# Values estimated by a neural network for possibly hypothetical materials (not simulated directly)

Calculations on BrKO3 (R3m) with ML-r2SCAN meta-GGA yield a bulk-to-shear modulus ratio of 1.65. With ML-r2SCAN+U, we obtain for As3FeGa2O12 (C2) a bulk-to-shear modulus ratio of 1.36. With ML-r2SCAN meta-GGA, we obtain for Fe3Ge4Nb4Sn (Pm-3m) a bulk-to-shear modulus ratio of 1.92. With ML-r2SCAN meta-GGA, we obtain for CaCdFe (Pnma) a bulk-to-shear modulus ratio of 2.06. With ML-r2SCAN+rVV10, we obtain for CdGa2SSe3 (P1) a bulk-to-shear modulus ratio of 1.95. Calculations on Ag3Rh3Si10 (Immm) with ML-r2SCAN meta-GGA yield a bulk-to-shear modulus ratio of 3.17. With ML-r2SCAN+rVV10, we obtain for C6H7BrO4 (P-1) a bulk-to-shear modulus ratio of 2.07. With ML-r2SCAN meta-GGA, we obtain for Ta2Nb6B3Mo (Pbam) a bulk-to-shear modulus ratio of 1.91.